Predictions of a model fitted to DFT (not first-principles results).

ML-r2SCAN with hybrid band edges predicts that amorphous La1O0.91N0.39 on Si (remark: a learned potential made the glass; this method failed a lab check) has an electron barrier of 0.70 eV. ML-r2SCAN with hybrid band edges gives amorphous Mg0.7Sc0.3O1.15 on a GaN substrate (remark: a learned potential made the glass; this method failed a lab check) an electron barrier of 1.27 eV.